Estimates, from a fitted model

compound | ML-estimated energy gap [electron volts]
Ce₀.₅Gd₀.₅KSe₄ (No. 125): 1.49
Ag₂ZnGeSe₄: 1.61
BN₀.₉₈S₀.₀₂: 5.77
Al0.8B0.2N (P63mc): 5.94
EuV₂Bi₀.₈₅B₀.₁₅O₈: 2.71
Pt0.6Yb0.4Br3 (R-3): 1.34
Cs₃Ge₂P₅Se₁₈: 2.11
Cd3FeSe2O10: 2.92